# Approximate values from a learned model (not first-principles results)

compound, symmetry, system, method, remark, formation energy in the +1 charge state with the Fermi level at the valence band maximum [eV]
LaPS4, I41/acd, "Sc on S's site, in the growth that favours it most", ML-r2SCAN+rVV10 with HSE06 band edges, further charges may be stable, 1.37
orthorhombic NaGeS₂, No. 62, "point defect Cl_S, defect formation energy minimized over growth conditions", ML-r2SCAN+rVV10 with HSE06 band edges, further charges may be stable, -0.38
monoclinic Ca₃B₂S₆, No. 15, "point defect Ge_B, defect formation energy minimized over growth conditions", ML-r2SCAN+rVV10 with HSE06 band edges, further charges may be stable, -0.13
CsRb4CuSb2, R-3m, "interstitial Cs, in the growth that favours it most", ML-r2SCAN with HSE06 band edges, further charges may be stable, 0.09